compound & space group & system & method & remark & result \\
\hline
BiCr2F11In3 & P1 & - & ML-r²SCAN+U and HSE06 & - & static dielectric constant 17 \\
Ag4Ni5PbTi2 & P4/mmm & - & ML-DFT-r2SCAN & - & shear modulus 42 GPa \\
Al0.9375In0.0625N/In0.25Al0.3125Ga0.4375N heterostructure, strained to AlN (0001) & - & - & ML-HSE06 + spin-orbit coupling & this method failed a lab check & electron barrier from the first layer into the second -1.3 eV \\
As5K2Na10Rb3 & Fm-3m & vacancy on the arsenic sublattice (VAs), in the growth that favours it most & ML-r²SCAN+rVV10 with HSE06 band edges & further charges may be stable & formation energy with Fermi level in mid gap 0.6 eV \\